Estimated by a model fitted to DFT

estimated HSE06 gives boron at a germanium site next to an extra, interstitial copper atom in α-quartz GeO2 (P3121) (remark: shallow levels aren't counted) a E_C − ε(0/-2) of 0.12 eV.
surrogate HSE06 gives the first-neighbour pair formed by substitutional In on the La site and the Mo_La substitutional defect in hexagonal La2O3 (P-3m1) (remark: shallow levels aren't counted) a transition level below conduction band (-1/-3) of 0.67 eV.